Machine-learning estimates, not calculations

Compound  Theory  Remark  Result
I4/mcm Ta2B(001) on F-43m GaAs(110)  estimated r2SCAN+rVV10  this method failed a lab check: work of separation  work of interfacial separation 2.84 J/m2
PtGe2(110)/SrMg(100) interface  estimated r2SCAN+rVV10  -  work of interfacial separation 2.21 J/m2
K3AuO(110)/Ba3GeO(010) interface  estimated r2SCAN+rVV10  -  work of interfacial separation 1.17 J/m2
YGa2(10-11)/Ba2Nb5O9(001) interface  estimated r2SCAN+rVV10  -  work of interfacial separation 1.39 J/m2
TaB2(0001)/NdZn(110) interface  estimated r2SCAN+rVV10  -  work of interfacial separation 3.43 J/m2
F-43m CuCl(111)A on Fm-3m CaF2(111)  estimated r2SCAN+rVV10  -  work of interfacial separation 0.31 J/m2
tetragonal MoO2(101)/NbIr3(111) interface  estimated r2SCAN+rVV10  -  work of interfacial separation 3.4 J/m2
P-6m2 NbN(10-10) on I4/mmm NbPd3(112)  estimated r2SCAN+rVV10  -  work of interfacial separation 2.44 J/m2
La(111) on Mo-ended Mo3Si(110) (A15 structure)  estimated r2SCAN+rVV10  this method has passed no lab check, and failed one on pairs that react  work of separation (WoS) 3.2 J/m2
LaPt2(110)/FePt(101) interface  estimated r2SCAN+rVV10  -  work of interfacial separation 2.93 J/m2
Rh(111)–bismite-type Bi2O3(−101) interface  estimated r2SCAN+rVV10  this method failed a lab check: a work of adhesion's change between two substrates  work of separation (WoS) 1.15 J/m2
Ru2Si(001)/Sr3SnO(100) interface  estimated r2SCAN+rVV10  -  work of interfacial separation 2.26 J/m2
P63/mmc Ta2GaC(0001) on Pnma Fe3C(110)  estimated r2SCAN+rVV10  -  work of interfacial separation 4.81 J/m2
Nb(110)–K-terminated cubic perovskite-type KMgF3(001) interface  estimated r2SCAN+rVV10  this method failed a lab check: a work of adhesion's change between two substrates  work of separation (WoS) 0.34 J/m2
TaS3(10-2)/MnTe(10-10) interface  estimated r2SCAN+rVV10  this method failed a lab check: work of separation  work of interfacial separation 0.3 J/m2
P63/mmc Ru(10-11) on P-3m1 Ag2F(10-10)  estimated r2SCAN+rVV10  -  work of interfacial separation 2.22 J/m2